Machine-learning estimates, not calculations

Q: What does ML-predicted HSE give for Te on C's site next to interstitial C in 4H-SiC (P63mc)?
A: The E<sub>bind</sub> (E<sub>F</sub> at midgap, isolated defects minus complex) is 0.71 eV.

Q: What does surrogate HSE give for a substitutional carbon impurity complexed with a substitutional phosphorus impurity in diamond cubic Si?
A: The E<sub>bind</sub> ((C<sub>Si</sub>-P<sub>Si</sub>)<sup>•</sup> from C<sub>Si</sub><sup>×</sup> + P<sub>Si</sub><sup>•</sup>, isolated defects minus complex) is -0.57 eV.

Task: estimate the ML-estimated HSE result for hafnium-site beryllium complexed with hafnium-site yttrium in baddeleyite-type HfO<sub>2</sub> (remark: shallow levels aren't counted).
Answer: transition level ε(+1/0) measured down from the CBM 5.07 eV